ML-HSE06+SOC gives the interface of gallium arsenide with Al0.4375Ga0.5625As0.0625Sb0.9375, coherently strained to (001)-oriented InP (remark: this method failed a lab check) a VBM of the first layer relative to the second layer of -0.45 eV.
ML-HSE06+SOC predicts that the interface of GaAs0.875P0.125 with Al0.5Ga0.5P0.625Sb0.375, coherently strained to (001)-oriented GaAs (remark: this method failed a lab check) has a VBM of the first layer relative to the second layer of -0.14 eV.
ML-HSE06+SOC predicts that the interface of In0.3125Al0.6875As0.375Sb0.625 with Al0.125Ga0.875As0.3125Sb0.6875, coherently strained to (001)-oriented GaSb (remark: this method failed a lab check) has a VBM of the first layer relative to the second layer of -0.36 eV.
ML-HSE06+SOC predicts that In0.1875Ga0.8125Sb/Al0.625Ga0.375As0.625Sb0.375 on InP(001) (remark: this method failed a lab check) has a VBM of the first layer relative to the second layer of 0.88 eV.
ML-HSE06+SOC predicts that In0.375Al0.5Ga0.125N/InP on GaN(0001) (remark: this method failed a lab check) has a VBM of the first layer relative to the second layer of -0.45 eV.
ML-HSE06+SOC predicts that the interface of Si0.71875Ge0.25Sn0.03125 with Si0.75Ge0.21875Sn0.03125, coherently strained to (001)-oriented InP (remark: this method failed a lab check) has a VBM of the first layer relative to the second layer of 0.02 eV.
ML-HSE06+SOC predicts that the interface of Cd0.875Mg0.125Se0.25Te0.75 with cadmium telluride, coherently strained to (001)-oriented CdTe (remark: this method failed a lab check) has a VBM of the first layer relative to the second layer of -0.13 eV.
ML-HSE06+SOC gives the interface of ZnS0.1875Te0.8125 with aluminum antimonide, coherently strained to (001)-oriented GaSb (remark: this method failed a lab check) a VBM of the first layer relative to the second layer of -0.41 eV.
ML-HSE06+SOC gives the interface of gallium arsenide with In0.375Al0.5Ga0.125As, coherently strained to (001)-oriented GaP (remark: this method failed a lab check) a VBM of the first layer relative to the second layer of 0.15 eV.
ML-HSE06+SOC gives the interface of Hg0.5Cd0.5S with AlAs0.875Sb0.125, coherently strained to (110)-oriented InP (remark: this method failed a lab check) a VBM of the first layer relative to the second layer of -0.79 eV.
ML-HSE06+SOC predicts that the interface of In0.5625Ga0.4375As with GaAs0.1875P0.8125, coherently strained to (110)-oriented AlP (remark: this method failed a lab check) has a VBM of the first layer relative to the second layer of 0.86 eV.
ML-HSE06+SOC predicts that the interface of aluminum phosphide with AlAs0.625P0.375, coherently strained to (001)-oriented GaAs (remark: this method failed a lab check) has a VBM of the first layer relative to the second layer of -0.22 eV.
ML-HSE06+SOC predicts that the interface of In0.4375Al0.375Ga0.1875As with GaAs0.5Sb0.5, coherently strained to (001)-oriented AlAs0.5625Sb0.4375 (remark: this method failed a lab check) has a VBM of the first layer relative to the second layer of -0.57 eV.
ML-HSE06+SOC predicts that the interface of In0.1875Ga0.8125As0.25P0.75 with Al0.3125Ga0.6875As0.9375P0.0625, coherently strained to (001)-oriented GaAs (remark: this method failed a lab check) has a VBM of the first layer relative to the second layer of -0.08 eV.
ML-HSE06+SOC predicts that the interface of Al0.875Ga0.125As0.5625P0.4375 with Al0.375Ga0.625As0.75P0.25, coherently strained to (110)-oriented Al0.9375Ga0.0625P (remark: this method failed a lab check) has a VBM of the first layer relative to the second layer of -0.45 eV.
ML-HSE06+SOC predicts that In0.75Ga0.25P/Hg0.0625Zn0.75Cd0.1875S0.25Se0.75 on Ge(110) (remark: this method failed a lab check) has a VBM of the first layer relative to the second layer of 0.55 eV.